Surrogate-model predictions

With surrogate HSE06, we obtain for interstitial Cr directly beside an extra Be atom between lattice sites in wurtzite GaN (space group P63mc) (remark: shallow levels aren't counted) a thermodynamic +3/+2 level above the valence band of 1.45 eV.